Rough figures, taken from calculations and perturbed at random

1. gallium arsenide, In_Ga-S_As associate: approximate hybrid DFT (HSE06) binding energy of the complex (positive means attraction) for E_F at midgap 0.03 eV
2. ordered Hf0.5Zr0.5O2 (Pc), Al_Zr-Ta_Hf associate, chemically ordered alloy: approximate hybrid DFT (HSE06) E_CBM - E(2-/-) 0.26 eV
3. IGZO (P2/m), N_O-Zn_Ga associate, chemically ordered alloy: approximate hybrid DFT (HSE06) (remark: N_O–Zn_Ga(+3) may not be converged; N_O(+4) may not be converged) binding energy of the complex (positive means attraction) for N_O⁴⁺ + Zn_Ga⁻ ⇌ (N_O–Zn_Ga)³⁺ 1.78 eV
4. 4H-silicon carbide, Ge_Si-O_C associate: approximate hybrid DFT (HSE06) E(0/+) - E_VBM 2.06 eV
5. beta-silicon nitride (P63/m), Ti_Si-H_i associate: approximate hybrid DFT (HSE06) (remark: some electrons of Ti_Si–H_i(-3) may be the host's own) E(3-/2-) - E_VBM 5.7 eV
6. HfO2 (P21/c), Ca migration by the interstitial mechanism, monoclinic, charge +2: approximate hybrid DFT (HSE06) migration energy in the (-1 0 2) plane 2.5 eV
7. diamond (carbon), Si_C-Sn_C associate: approximate hybrid DFT (HSE06) binding energy of the complex (positive means attraction) for Si_C⁰ + Sn_C⁰ ⇌ (Si_C–Sn_C)⁰ -3.9 eV
8. α-alumina, Ca_Al-Hf_Al associate: approximate hybrid DFT (HSE06) E(+/2+) - E_VBM 0.51 eV
9. monoclinic gallium oxide, C_O-Li_i associate: approximate hybrid DFT (HSE06) binding energy of the complex (positive means attraction) for C_O⁰ + Li_i⁺ ⇌ (C_O–Li_i)⁺ 0.3 eV
10. MgO (Fm-3m), vacancy of Mg next to interstitial H: approximate hybrid DFT (HSE06) E(3-/-) - E_VBM 6.44 eV
11. 2H-molybdenum disulfide, C_S-O_S associate: approximate hybrid DFT (HSE06) (remark: C_S–O_S(0) has its parts in two layers) binding energy of the complex (positive means attraction) for C_S⁰ + O_S⁰ ⇌ (C_S–O_S)⁰ 0.32 eV
12. A-type lanthanum oxide, Ge_La-N_O associate: approximate hybrid DFT (HSE06) (remark: Ge_La–N_O(+5) may not be converged) E_CBM - E(3+/5+) 3.84 eV
13. alpha-quartz silica, Al_Si-B_Si associate: approximate hybrid DFT (HSE06) (remark: the host may rearrange around Al_Si–B_Si(+1); the host may rearrange around Al_Si–B_Si(0)) E(0/+) - E_VBM 0.34 eV
14. diamond cubic Si (Fd-3m), Zn on Si's site next to interstitial Cu: approximate hybrid DFT (HSE06) binding energy of the complex (positive means attraction) for Zn_Si⁻ + Cu_i⁺ ⇌ (Zn_Si–Cu_i)⁰ 1.4 eV
15. h-BN (P63/mmc), Al on B's site next to B on N's site: approximate hybrid DFT (HSE06) (remark: Al_B–B_N(+4) may not be converged; B_N(+1) may not be converged) binding energy of the complex (positive means attraction) for Al_B⁰ + B_N⁺ + 3 h⁺ ⇌ (Al_B–B_N)⁴⁺ 3.63 eV
16. Ir (Fm-3m), C migration by the interstitial mechanism, fcc: approximate DFT (r2SCAN) migration barrier for 3D diffusion 1.52 eV
17. cadmium telluride, P_Te: approximate hybrid DFT (HSE06) (remark: the host may rearrange around P_Te(+1)) E_CBM - E(-/+) 1.83 eV
18. HfSiO4 (I41/amd), F on O's site next to F on O's site: approximate hybrid DFT (HSE06) (remark: F_O–F_O(0) has rearranged away from the named sites; the host may rearrange around F_O–F_O(0)) E(0/2+) - E_VBM 5.1 eV
19. CuAu-type In0.5Ga0.5As, Si_Ga-Si_Ga associate, chemically ordered alloy: approximate hybrid DFT (HSE06) (remark: Si_Ga–Si_Ga(+2) can rearrange into a lower defect) binding energy of the complex (positive means attraction) for E_F at the VBM -0.04 eV
20. 2H-WSe2 (P63/mmc), vacancy of Se next to a vacancy of W: approximate hybrid DFT (HSE06) (remark: a lower state of v_Se–v_W(-1) may be missing) binding energy of the complex (positive means attraction) for Va_Se⁰ + Va_W⁻ ⇌ (Va_Se–Va_W)⁻ 2.99 eV
21. zinc telluride, Al_Zn-Va_Te associate: approximate hybrid DFT (HSE06) (remark: the host may rearrange around Al_Zn–v_Te(-1); Al_Zn–v_Te can rearrange into a lower defect) E(-/+) - E_VBM 1.56 eV
22. zinc-blende ZnS, interstitial Hf (Hf_i) diffusion, q=+2: approximate DFT (r2SCAN) migration barrier for 3D diffusion 1.29 eV
23. zinc selenide, Va_Se-Va_Se associate: approximate hybrid DFT (HSE06) binding energy of the complex (positive means attraction) for Va_Se⁰ + Va_Se⁰ ⇌ (Va_Se–Va_Se)⁰ 0.24 eV
24. diamond-cubic Ge (Fd-3m), Sn on Ge's site next to Sn on Ge's site: approximate hybrid DFT (HSE06) binding energy of the complex (positive means attraction) for E_F at the CBM 0.13 eV